Machine-learning estimates, not calculations

crystal, method, work of separation [J/m²]
Pm-3m Ni3Si(100) on Pm-3m Ni3Ge(100), surrogate r2SCAN+rVV10, 6.1
CaSe(100) grown on AlAs(110), surrogate r2SCAN+rVV10, 0.33
InP(110) grown on Sr2SnS4(010), surrogate r2SCAN+rVV10, 0.78
Mg2GeO4(110) grown on PtAs2(110), surrogate r2SCAN+rVV10, 1.56